Surrogate-model predictions for known or invented materials (not first-principles results)

We ran ML-hybrid DFT (HSE06) on tetragonal Gd4Li5Si4O16F (I-4) and found that its estimated band gap is 6.75 eV.